Surrogate-model predictions for materials that may not exist

ML-r2SCAN with HSE06's shift predicts that amorphous Ta$_{20}$Bi$_{14}$Sb$_{40}$Se$_{26}$ (at.%) (remark: a learned potential made the glass; this method failed a lab check) has an estimated optical band gap (Tauc) of 1.0 eV.
ML-r2SCAN with HSE06's shift predicts that amorphous (BaO)$_{0.824}$(Ta$_2$O$_5$)$_{0.176}$ (remark: a learned potential made the glass; this method failed a lab check) has an estimated optical band gap (Tauc) of 4.8 eV.
ML-r2SCAN with HSE06's shift predicts that amorphous (TeO$_2$)$_{0.763}$(Ta$_2$O$_5$)$_{0.156}$(TiO$_2$)$_{0.081}$ (remark: a learned potential made the glass; this method failed a lab check) has an estimated optical band gap (Tauc) of 3.7 eV.
ML-r2SCAN with HSE06's shift predicts that amorphous Pb$_{32}$Te$_{30}$S$_{38}$ (at.%) (remark: a learned potential made the glass; this method failed a lab check) has an estimated optical band gap (Tauc) of 1.0 eV.
ML-r2SCAN with HSE06's shift predicts that amorphous Cr54Al23Ga23 oxide (remark: a learned potential made the glass; this method failed a lab check) has an estimated optical band gap (Tauc) of 3.8 eV.
ML-r2SCAN with HSE06's shift gives amorphous Ge46Sb30S24 (remark: a learned potential made the glass; this method failed a lab check) an estimated optical band gap (Tauc) of 0.3 eV.
ML-r2SCAN with HSE06's shift predicts that amorphous Ge$_{66}$Si$_{19}$Te$_{15}$ (at.%) (remark: a learned potential made the glass; this method failed a lab check) has an estimated optical band gap (Tauc) of 0.5 eV.
ML-r2SCAN with HSE06's shift gives amorphous In$_{10}$Te$_{13}$Se$_{77}$ (at.%) (remark: a learned potential made the glass; this method failed a lab check) an estimated optical band gap (Tauc) of 1.0 eV.
ML-r2SCAN with HSE06's shift predicts that amorphous As$_{10}$Sb$_{50}$Te$_{19}$S$_{21}$ (at.%) (remark: a learned potential made the glass; this method failed a lab check) has an estimated optical band gap (Tauc) of 0.5 eV.
ML-r2SCAN with HSE06's shift predicts that amorphous Ba79Lu18Al3 oxide (remark: a learned potential made the glass; this method failed a lab check) has an estimated optical band gap (Tauc) of 3.7 eV.
ML-r2SCAN with HSE06's shift gives amorphous Hf73Ta16La11 oxide (remark: a learned potential made the glass; this method failed a lab check) an estimated optical band gap (Tauc) of 5.1 eV.
ML-r2SCAN with HSE06's shift gives amorphous Ge$_{16}$Si$_{12}$As$_{24}$S$_{48}$ (at.%) (remark: a learned potential made the glass; this method failed a lab check) an estimated optical band gap (Tauc) of 1.7 eV.